## AgZn₇Al₁₂ intermetallic (R-3)
ML-r²SCAN, quasi-harmonic to first order results
α_V/3 at 300 K (r2SCAN): 18.9 ppm/K

## PdGe15O32 (C2), neutral Ge vacancy, Ge-rich
ML-r2SCAN results
formation energy E_f: 9.98 eV

## BaIO₆Pd (C2), (100) slab
ML-r2SCAN results
ionization energy: 4.96 eV

## zinc germanide (Zn₇Ge) (Fm-3m)
ML-r2SCAN results
bare plasma frequency ω_pl: 9.46 eV

## Mg₄Al₄Sn₅ intermetallic (I4/m)
ML-r2SCAN results
bare plasma frequency ω_pl: 5.24 eV

## AsLiN₂ (I-42d)
ML-r2SCAN results
average lattice thermal conductivity κ_L at 300 K without isotope scattering (Boltzmann transport equation, r2SCAN): 43 W m-1 K-1

## MnCl₂·2H₂O (C2/m), (131) slab
an ML model of the study of adsorption in HSE06 (starting from r²SCAN's structures) results
adsorption energy E_ads of H₂O calculated with the HSE06 hybrid functional: -0.63 eV

## P-3m1 TiSe₂ (0001) deposited on P6₃/mmc BaAgSb (0001), fit 2
ML-r²SCAN+rVV10 results
remark: this method failed a lab check
separation work: 0.90 J/m²

## Ca2SrTi2O7 (I4/mmm), (213) surface
ML-r2SCAN results
ionization energy: 5.34 eV

## LaRePt₃ intermetallic (P6₃/mmc), (10-10) slab
ML-r2SCAN results
surface energy γ: 1.56 J/m²

## palladium copper telluride (PdCu₂Te) (I4₁/amd), neutral vacancy on the palladium sublattice (VPd), Pd-rich
ML-r2SCAN results
formation energy E_f: 0.82 eV

## Sr3Ba2CdZn3Sb6 (Pbca), (001) surface
ML-r2SCAN results
ionization energy: 2.93 eV